Estimates, from a fitted model

For each compound: ML-estimated elastic constant C11 [GPa]; ML-estimated formation enthalpy [eV atom⁻¹]; ML-estimated bulk modulus B [GPa]
Ag0.79W0.21: 184 0.35 130
CsCl0.47Br0.53: 34.3 -2.20 17
CsRbCl2: 36.9 -2.27 17
Ir0.06Ru0.94 [Fm-3m]: 547 0.03 320
Cd2.98Mg0.02Fe1.96Al0.04Si3O12: 262 -2.29 160
cubic Tm2Zr2Te7 [Fd-3m]: 81 -1.25 40
Zn0.78Er0.22: 126 -0.38 78
Te3PtO8: 105 -0.98 64
ZnP1.8As0.2: 105 -0.36 63
NiMo3Cl7: 41.5 -1.07 26
MoGdV: 145 -0.01 90
strontium orthogermanate (Sr2GeO4): 136 -2.86 90
LaV2Co10: 207 -0.11 150
Al0.8Co6.32W0.22Mo0.66: 273 -0.08 200
Re0.74Fe0.26: 500 0.00 330
Pb3SrSb2O9: 115 -1.73 74
RbMn3F7: 108 -2.98 68
KCl0.03F0.97: 64 -2.94 31
Er4Cd7As6: 119 -0.73 67
K2Rb2PtI8: 17.6 -1.10 11
FeNO4 [P3121]: 76 -0.80 34
niobium dicarbide (NbC2): 621 -0.34 290
V0.82Ta0.18: 236 -0.07 170
tetragonal HoMn2B2C [I4/mmm]: 329 -0.51 160
Li0.95Na0.05H: 63 -0.43 29
Pd0.23Fe0.77: 174 -0.02 140
Pd3Cl: 153 -0.27 110
KFe2Sb2 [I4/mmm]: 63 -0.21 34
SiB2N5 [I4/mcm]: 246 -0.86 90
LaHSe: 131 -1.69 73
lithium chlorate (LiClO3): 52 -0.78 27
CrWO5: 175 -2.15 80